These calculated values have been blurred a little, so none is exact.

The approximate hybrid DFT (HSE06) functional places the binding energy (positive if they attract) (between neutral defects) for a Nb-for-Hf substitution adjacent to a N interstitial (Nb_Hf–N_i) in baddeleyite-type hafnia (remark: Nb_Hf–N_i can rearrange into a lower defect; N_i can rearrange into a lower defect) at 2.00 eV.
For a vacancy of N next to a vacancy of Si in Si2N2O (Cmc21) (remark: v_N–v_Si can rearrange into a lower defect), the transition level above valence band (+1/0) expected from approximate hybrid DFT (HSE06) is 1.0 eV.
Evaluating the binding energy (positive if they attract) (between neutral defects) for Al on Si's site next to a vacancy of C in 3C-SiC (F-43m) (remark: Al_Si(0) may not be converged) with approximate hybrid DFT (HSE06) gives about 3.00 eV.
Note on PtTeS on MoSe2: electron barrier from the lower sheet into the upper with approximate r²SCAN+rVV10 with HSE06 band edges is about -0.8 eV.
In approximate hybrid DFT (HSE06), the transition level below conduction band (-1/-2) associated with a La-for-Zr substitution adjacent to a Ti-for-Zr substitution (LaZr–TiZr) in baddeleyite (zirconium dioxide) is about 1.58 eV.
We report the approximate DFT (r2SCAN) binding energy (positive if they attract) (As_Si(+1) + Hf_Si(0) → As_Si–Hf_Si(+1)) for As on Si's site next to Hf on Si's site in alpha-quartz SiO2 (P3221) as 0.08 eV.
When Al interstitial migration in α-quartz silica (triply positive) is treated with approximate hybrid DFT (HSE06), the migration barrier (along [0 0 1]) is 0.00 eV.
For HZO(001) (P21) [ferroelectric hafnia (100)] grown on dicalcium silicide (001) (Pnma), we find the approximate r²SCAN+rVV10 work of separation to be about 1.06 J/m².
For a La-for-Hf substitution adjacent to a S-for-O substitution (LaHf–SO) in monoclinic hafnia (P21/c, monoclinic) (remark: the host may rearrange around La_Hf–S_O(+7); La_Hf–S_O(+7) may not be converged; a level of La_Hf–S_O may be missing), the metastable transition level below conduction band (+7/+6) at the approximate hybrid DFT (HSE06) level of theory is about 4.9 eV.
Entry for substitutional C on Ge or Si sites at the Ge/Si0.25Ge0.75(001) interface (1.59×10¹⁴ per cm²) (remark: the alloy is an ordered stand-in): approximate hybrid DFT (HSE06) partition energy (inside Ge less inside Si0.25Ge0.75) = about 0.0 eV.
Based on approximate hybrid DFT (HSE06), the binding energy (positive if they attract) (Mg_B(0) + N_B(+1) → Mg_B–N_B(+1)) for a Mg-for-B substitution adjacent to antisite N on the B sublattice (MgB–NB) in h-boron nitride is estimated at 1.96 eV.
For carbon substituted for germanium or silicon at the interface of Ge grown on Si(001) (0.84×10¹⁴ per cm²), approximate DFT (r2SCAN) gives the segregation energy (from the interior of Si) as -0.13 eV.
The vacancy formation energy for the Cr–vacancy pair moving on the Mo sublattice in Mo (molybdenum), according to approximate DFT (r2SCAN), is 3.10 eV.
Note on Cl on O's site next to interstitial O in monoclinic ZrO2 (P21/c): binding energy (positive if they attract) (Cl_O(0) + O_i(-2) → Cl_O–O_i(-2)) with approximate PBE0 is 1.2 eV.
